1. amorphous Se₅₃S₂₉Si₁₄Ga₄: an ML model of a learned potential density 3.11 g/cm³
2. O₅SnTi₂ [Pbca, no. 61]: ML-r2SCAN+rVV10 electron band mass 2.17 mₑ
3. amorphous Al₀.₇₄Sr₀.₁₆Si₀.₁O₁.₃₆N₀.₀₇: ML-r2SCAN with HSE06's shift (remark: a learned potential made the glass; this method failed a lab check) estimated Tauc gap energy E_T 5.37 eV
4. In₀.₃₁₂₅Ga₀.₆₈₇₅As₀.₂₅Sb₀.₇₅/InP₀.₉₃₇₅Sb₀.₀₆₂₅ heterojunction, coherently strained to (001)-oriented GaSb: ML-HSE06 + spin-orbit coupling (remark: this method failed a lab check) valence band lineup (In₀.₃₁₂₅Ga₀.₆₈₇₅As₀.₂₅Sb₀.₇₅ measured from InP₀.₉₃₇₅Sb₀.₀₆₂₅) 0.62 eV
5. NaS₂ [I4̄2d, no. 122]: ML-r²SCAN high-frequency dielectric constant 3.92
6. AlB2-type B₂Ho: ML-r2SCAN, quasi-harmonic to first order r2SCAN-calculated average linear thermal expansivity at T = 300 K 6.5 ×10⁻⁶ K⁻¹
7. Pd, dilute-limit S incorporation: ML-r²SCAN solution energy E_sol (elemental solute reference) 0.29 eV
8. Fe₃N₄W [Pmn2₁, no. 31], vacant tungsten site: ML-HSE (remark: further charges may be stable) (0/-1) acceptor level above the valence band 0.91 eV
9. Ca₄CuP₁₀Rh₆ [P6/mmm, no. 191]: ML-r²SCAN plasma frequency ω_p 2.78 eV
10. La2NiRh [Amm2], (001) surface: ML-r²SCAN work function 2.38 eV
11. BCu₂GaSe₄ [I4̄, no. 82]: ML-r²SCAN isotropic average of the lattice thermal conductivity tensor at 300 K without isotopic disorder (phonon Boltzmann equation, r2SCAN meta-GGA) 5.5 W/m·K
12. Sb [R3̄m, no. 166], dilute-limit Al incorporation: ML-r2SCAN+rVV10 solution energy E_sol (elemental solute reference) 0.34 eV